Learned estimates of DFT results for known or invented materials (not calculations)

We ran ML-r²SCAN on BeSnP₂ in P-42c and found that its shear modulus is 54 GPa.